Estimates, from a fitted model

Columns: ML-estimated band gap [electronvolts]; ML-estimated thermal conductivity κ [W/(m K)]; ML-estimated modulus of compression [GPa]
CsLiSm2Se4 (Cmcm, #63) is 2.52, 1.2, 38.0
NaCaCO3F is 6.78, 2.6, 59
SrRuBrO2 is 1.33, 1.7, 65
Zn2AsBr is 2.29, 2.6, 39.5
P0.6Al0.4 is 1.55, 7.0, 83
SrHo3Zn2As3P2 is 0.81, 1.4, 64
Cd2Co2O7 is 1.27, 3.8, 132
CsS3Zn is 3.08, 0.9, 21.9
Ba2B6Li4O13 is 6.26, 2.2, 53
Si(SrSe2)2 (P21/c) is 2.94, 0.9, 36.0
GaAs0.9Bi0.1 (F-43m) is 0.82, 9, 72
LiMgP0.75V0.25O4 is 3.76, 3.2, 93
Al6Te10Pb (P3_121, #152) is 1.65, 0.9, 25.0
Sr2Ba0.2Ca0.8MoO6 is 2.72, 2.1, 118
Mg0.32TiMn0.68O3 is 2.21, 3.1, 173
As3BrO4 is 3.60, 2.0, 19.1
RuI4 is 0.91, 1.1, 14.9
MnNi2GeS4 (Pmn2_1, #31) is 1.45, 2.5, 80
FH2NZn is 4.98, 3.6, 39.4
Ti0.26Si0.74N is 2.06, 29, 146
Ga1.4Sb0.6O0.006 is 0.59, 13, 51
SrGa2Se4 is 2.93, 1.4, 34.5
Si0.68Mg2Ge0.32 is 0.75, 4.0, 54
Ba2SrMoO6 (Fm-3m, #225) is 2.81, 1.6, 107
Bi0.995Ce0.005I3 is 1.81, 0.49, 11.5
In1.82Cu0.18Se2.65 is 1.30, 1.5, 35.5
Cs3W4As4S22 is 1.92, 1.2, 16.7
Gd0.294La0.686Eu0.01Tb0.01AlO3 is 6.35, 4.8, 192
PdSe0.16S1.84O7 is 2.26, 4.2, 20.1
In0.8S0.15Se0.35Te0.5Pb0.2 is 0.88, 0.46, 34.8
In0.9Ga0.1Co3SnS2 is 0.36, 2.6, 109
K4PbS3 (P4/ncc, #130) is 2.15, 1.2, 18.7